At the ML-r²SCAN level, rhombohedral Nb3Zn3GaCu4Ru4 (R-3m) shows an estimated band gap of 0.00 eV.
At the ML-r2SCAN+rVV10 level, monolayer HfS2 on Ta2Se shows a unrelaxed work of separation of 0.38 J/m².
According to ML-r2SCAN+rVV10, Sb2PtSe6 (2L) (remark: this method failed a lab check) has a work of separation of 0.320 J/m².
According to ML-r²SCAN, crystalline AlTiN2/Al2O3 (remark: a learned potential made the glass; this method failed a lab check) has an effective work function of 3.13 eV.
At the ML model of a dielectric-dependent hybrid+SOC level, CaZr0.5Ge0.5O3/K0.5Na0.5Ta0.5Nb0.5O3 on PbTiO3(001) (remark: this method failed a lab check) shows an electron barrier from the first layer into the second of -2.78 eV.
According to ML-r²SCAN, a (010) slab of orthorhombic La5In (Cmcm) has a work function of 2.88 eV.
At the ML-r2SCAN+rVV10 level, monoclinic AgZnAlSe3 (Cm) shows a mean electron mass of 0.163 m_e.
According to ML-r²SCAN, the (115) surface of CoIr15Al4 (P4/mmm) has an adsorption energy of CH3 by r2SCAN of 0.32 eV.